## BaCaYGaSnO3 (space group P4/nmm), (001) surface
ML-r2SCAN results
WF: 1.34 eV

## Al<sub>2</sub>Nd<sub>3</sub>Y(10-11) (space group P6<sub>3</sub>/mmc)
ML-r2SCAN results
WF: 2.97 eV

## Mo<sub>4</sub>FeS<sub>8</sub>(0001) (space group P3m1)
ML-r2SCAN+rVV10 results
WF: 5.14 eV

## Ga<sub>3</sub>Pd(130) (space group Cmcm)
ML-r2SCAN results
WF: 4.37 eV

## Cu<sub>2</sub>Ga<sub>3</sub>MgY(10-10) (space group P6<sub>3</sub>/mmc)
ML-r2SCAN results
WF: 3.74 eV

## Ga<sub>2</sub>CuPd<sub>9</sub>(110) (space group P4/mmm)
ML-PBEsol results
WF: 4.85 eV

## Zr<sub>2</sub>O(10-12) (space group P6<sub>3</sub>/mmc)
ML-r2SCAN results
WF: 3.51 eV

## Mn<sub>3</sub>Y<sub>2</sub>Ge(11-23) (space group R-3m)
ML-r2SCAN results
WF: 3.43 eV

## YSc2S4 (space group C2/m), (001) surface
ML-r2SCAN+rVV10 results
WF: 3.80 eV

## AgRu<sub>2</sub>Ge(2-21) (space group P-1)
ML-r2SCAN results
WF: 4.68 eV

## Ni<sub>2</sub>NbS<sub>3</sub>(10-3) (space group P2<sub>1</sub>/m)
ML-r2SCAN+rVV10 results
WF: 5.43 eV

## HfZr2PbF2 (space group I-43m), (100) surface
ML-r2SCAN results
WF: 3.44 eV

## ScSb3 (space group Pm-3m), (221) surface
ML-r2SCAN results
WF: 4.20 eV

## B2 RhZr(211)
ML-r2SCAN results
WF: 3.57 eV

## CoMg<sub>5</sub>Hf<sub>6</sub>C<sub>4</sub>N<sub>4</sub>(01-12) (space group R-3m)
ML-r2SCAN results
WF: 3.29 eV

## Cr2BFe (space group R-3m), (01-12) surface
ML-r2SCAN results
WF: 4.47 eV

## Np<sub>2</sub>Te(10-11) (space group P6<sub>3</sub>/mmc)
ML-r2SCAN results
WF: 3.12 eV

## ScLuHoP<sub>3</sub>(11-20) (space group R-3m)
ML-r2SCAN results
WF: 4.27 eV

## MoBi2 (space group C2/m), (10-1) surface
ML-r2SCAN results
WF: 4.18 eV

## Er5NiS4 (space group I4/m), (100) surface
ML-r2SCAN results
WF: 2.97 eV

## Y6GeC2S3 (space group C2/m), (110) surface
ML-r2SCAN+rVV10 results
WF: 3.19 eV

## Co<sub>3</sub>FeYB(11-20) (space group P6/mmm)
ML-PBEsol results
WF: 4.08 eV

## NbCr6Ir14 (space group P-6m2), (11-20) surface
ML-r2SCAN+rVV10 results
WF: 4.71 eV

## Co<sub>5</sub>Fe<sub>2</sub>Ge(100) (space group Pbam)
ML-r2SCAN results
WF: 4.57 eV